Values estimated by a neural network for known or invented materials:

[ML-r2SCAN+rVV10] C14H11NaO4 in C2/c: bulk modulus B0 = 15.9 GPa
[ML-r2SCAN+rVV10] Ga1 Li1 S2 in R-3m: bulk modulus B0 = 67 GPa
[ML-r2SCAN+rVV10] C12H14Sn2S6 in P-1: bulk modulus B0 = 12.5 GPa
[ML-r²SCAN] LiScRuO4 in P1: bulk modulus B0 = 138 GPa